# ML estimates for real and hypothetical materials

ML-r2SCAN+rVV10 run on Imma MgB7(010) on Cmcm V3N5(110) finished: shortest distance across = 1.59 Å
ML-r2SCAN+rVV10 run on Fm-3m GeTe(111) on Fm-3m NaCl(100), fit 2 finished: shortest distance across = 3.27 Å
ML-r2SCAN+rVV10 run on SnSe2 (0001) covered by SiO2 (101) (P4_12_12) finished: shortest distance across = 1.90 Å
ML-r2SCAN+rVV10 run on Co2B (101) covered by Cu3NbSe4 (110) finished: shortest distance across = 2.11 Å
ML-r2SCAN+rVV10 run on GaF3 (10-11) covered by Na2Te (111) finished: shortest distance across = 2.10 Å
ML-r2SCAN+rVV10 run on body-centered cubic W (110) covered by Nb3Te (111) finished: shortest distance across = 2.59 Å
ML-r2SCAN+rVV10 run on TaON (111) covered by MoSi2 (110) finished: shortest distance across = 1.80 Å
ML-r2SCAN+rVV10 run on OsSi (100) covered by LiCl (100), coincidence cell 2 finished: shortest distance across = 2.47 Å